tetragonal Zr9Ta8Al7Ni12 [I4]
functional: ML-r²SCAN
colour CIELAB (L*): 78.3